Machine-learning estimates, not calculations

film of rhombohedral PdCoO<sub>2</sub> (0001) on tetragonal silver gallium sulfide (101) by surrogate r²SCAN+rVV10 (remark: this method failed a lab check: work of separation) => ideal work of separation (W<sub>sep</sub>) 2.54 J/m2
nickel monoaluminide (110) bonded to lead(II) oxide (001) by surrogate r²SCAN+rVV10 (remark: this method failed a lab check: a work of adhesion's change between two substrates) => separation work 0.56 J/m2
Al3Sc(111) on Al-ended Ti3AlC2(0001) (312 MAX structure) by surrogate r²SCAN+rVV10 (remark: this method has passed no lab check, and failed one on pairs that react) => separation work 2.39 J/m2
Pn-3m SiC2N4(110) on F-43m BeTe(110) by surrogate r²SCAN+rVV10 => ideal work of separation (W<sub>sep</sub>) 0.5 J/m2
R-3m B13C2(0001) on P6422 TaSi2(0001) by surrogate r²SCAN+rVV10 => ideal work of separation (W<sub>sep</sub>) 3.55 J/m2
film of WC-type molybdenum phosphide (10-10) on rhombohedral diyttrium carbide (10-14) by surrogate r²SCAN+rVV10 => ideal work of separation (W<sub>sep</sub>) 3.1 J/m2
film of body-centered tetragonal indium (101) on cubic YPd<sub>3</sub> (100) by surrogate r²SCAN+rVV10 => ideal work of separation (W<sub>sep</sub>) 3.07 J/m2
film of cubic nickel monoaluminide (111) on tetragonal copper gallium diselenide (110) by surrogate r²SCAN+rVV10 (remark: this method failed a lab check: work of separation) => ideal work of separation (W<sub>sep</sub>) 1.7 J/m2